Values estimated by a neural network for possibly hypothetical materials (not first-principles results).

We ran ML-r2SCAN+rVV10 on a-In2O3-Ga2O3-TeO2 (19.8 mol% TeO2 and 10.8 mol% Ga2O3, balance In2O3) (remark: a learned potential made the glass) and found that its cation coordination number (mean) is 5.38.